At the ML-r2SCAN+rVV10 level, monoclinic Bi2Np6Se3Te (C2/m, monoclinic) shows a ħω_p (intraband, unscreened) of 1.64 eV.
At the ML-r²SCAN level, AlCoO4 (Cmmm) shows a modulus of elasticity of 356 GPa.
According to ML-r²SCAN, rhombohedral NaO2Sc (R-3m, rhombohedral) (at 300 K) has a lattice thermal conductivity at a crystallite size of 100 nm of 10.0 W/m·K.
According to ML-r2SCAN+rVV10, amorphous Mg42Sn32Si22Ga4 oxide (remark: a learned potential made the glass) has an average bond length of 1.968 Å.